Output of a DFT surrogate for possibly hypothetical materials:

Q: What does ML-r2SCAN give for a dilute Fe impurity in Ti (Im3̄m, cubic)?
A: The solution energy relative to the elemental solute is 0.16 eV.

Task: estimate the ML-HSE06 result for a neutral O vacancy in C5H5NO3S (P21/c) (O-rich).
Answer: E_form 1.74 eV

Q: What does ML-r2SCAN+rVV10 give for the Pt₃Sn (111)/single-layer molybdenum diselenide junction?
A: The work per unit area to rigidly separate the interface is 0.92 J m-2.

Q: What does ML-r2SCAN give for RaNbO₂N (P4mm, tetragonal)?
A: The clamped-ion dielectric permittivity ε(∞) is 5.48.

Q: What does ML-r2SCAN give for the (210) surface of V₂TaSn (Fm3̄m, cubic)?
A: The surface formation energy is 2.11 J m-2.

Q: What does ML-r2SCAN+rVV10 give for the (001) surface of Li2Zn3O4 (P-4m2)?
A: The ionization potential (IP) is 4.77 eV.

Q: What does ML-r2SCAN+rVV10 give for the (101̄7) surface of HgNi₃XeO₈ (R3̄m, rhombohedral)?
A: The surface formation energy is 0.79 J m-2.

Q: What does ML-HSE06 give for TbPtSe3 (Pnma) (remark: 4f levels left out)?
A: The predicted band gap is 0.06 eV.

Q: What does ML-r2SCAN+rVV10 give for Rb₂Ga₂As₂O (C2/m, monoclinic) (T = 300 K)?
A: The monoisotopic lattice thermal conductivity is 3.12 W m⁻¹ K⁻¹.

Q: What does ML-r2SCAN+rVV10 give for the (111̄) surface of Sr₂SeO₃ (C2/m, monoclinic) (from the bulk band edges)?
A: The ionization potential (IP) is 4.19 eV.

Task: estimate the ML-r2SCAN result for CdB₂O₄ (Pccn, orthorhombic).
Answer: hole effective mass mp* 3.14 m₀

Task: estimate the ML-r2SCAN result for Hf₉Cu₃B₃Pd₇Rh₉ (R3̄m, rhombohedral).
Answer: predicted band gap 0.00 eV

Task: estimate the ML-r2SCAN+rVV10 with HSE06 band edges result for the Hᵢ defect in GaAlSb₂ (R3m, rhombohedral) (in the growth regime where the defect forms most readily) (remark: further charges may be stable).
Answer: defect formation energy E^f for a mid-gap Fermi level 1.81 eV

Task: estimate the ML model of a dielectric-dependent hybrid with spin–orbit coupling result for sodium niobate/lanthanum gallate on PbZr₀.₂₅Hf₀.₇₅O₃(001) (remark: this method failed a lab check).
Answer: band offset VBM(NaNbO₃) − VBM(LaGaO₃) 0.31 eV

Q: What does ML-PBE0 give for Dy2MgTiO6 (P21/c)?
A: The clamped-ion dielectric permittivity ε(∞) is 4.18.

Q: What does ML-r2SCAN give for amorphous Si₀.₅₇Mg₀.₂₆Ta₀.₁₇O₁.₈₂₅ (remark: a learned potential made the glass)?
A: The ΔE_form is -2.92 eV/atom.

Q: What does ML-r2SCAN+rVV10 give for the (001) surface of KAuIn2 (P21/c)?
A: The vacuum work function is 3.09 eV.

Q: What does ML-HSE06 give for Rb3AlF6 (Fm-3m)?
A: The clamped-ion dielectric permittivity ε(∞) is 1.94.

Task: estimate the ML-r2SCAN result for Mg₅Zn₃Ag₁₆Pd₁₈Au₆ (Cmmm, orthorhombic).
Answer: predicted band gap 0.00 eV

Task: estimate the ML-HSE06 result for Mg₄Se₃S (P4̄3m, cubic).
Answer: clamped-ion dielectric permittivity ε(∞) 4.09

Q: What does ML-r2SCAN give for Pb₁₂Ge₁₁RuO₃₅F (Fmm2, orthorhombic)?
A: The formation energy is -1.58 eV/atom.

Q: What does ML-HSE06 with spin–orbit coupling give for Ge₀.₆₈₇₅Si₀.₃₁₂₅/germanium on In₀.₄₅Ga₀.₅₅As(110) (remark: this method failed a lab check)?
A: The band offset VBM(Si₀.₃₁₂₅Ge₀.₆₈₇₅) − VBM(Ge) is -0.16 eV.

Task: estimate the ML-r2SCAN+rVV10 result for the chromium (110)/single-layer bismuth oxybromide junction.
Answer: work per unit area to rigidly separate the interface 0.90 J m-2

Task: estimate the ML-r2SCAN result for the (111) surface of Cu₃Ti₂Ta₂O₁₂ (Pn3̄, cubic).
Answer: ionization potential (IP) 6.50 eV

Task: estimate the ML-r2SCAN result for amorphous Al50Mg29Te21 oxide (remark: a learned potential made the glass).
Answer: zero-frequency dielectric constant 10.6

Q: What does ML-r2SCAN+U give for Cs₂V₆CoO₁₆ (P2₁, monoclinic) (remark: without LO-TO splitting)?
A: The top zone-centre optical mode is 1009 1/cm.

Q: What does ML-r2SCAN+rVV10 with HSE06 band edges give for P42/mnm RuO2(110) on P4/nmm BiOI(001) (remark: this method failed a lab check)?
A: The Schottky barrier Φn is 0.36 eV.

Task: estimate the ML-r2SCAN+rVV10 result for rhombohedral perovskite LaCuO₃ (011̄2) on an α-Li₂O (111) substrate, coincidence cell 2 (remark: this method failed a lab check).
Answer: ideal work of separation 1.57 J m-2

Task: estimate the ML-HSE06 result for Rb₃LiCd₂Br₈ (Pna2₁, orthorhombic).
Answer: predicted band gap 4.36 eV

Q: What does ML-r2SCAN+rVV10 give for amorphous Ta50Hf25Y25 oxide (remark: a learned potential made the glass)?
A: The volumetric mass density is 7.77 g/cc.

Q: What does ML-r2SCAN give for Ba₃As₂ (Pnma, orthorhombic)?
A: The predicted band gap is 0.96 eV.

Q: What does ML-r2SCAN give for Ti₂Pd₅Pt₅ (Pm3̄m, cubic)?
A: The predicted band gap is 0.00 eV.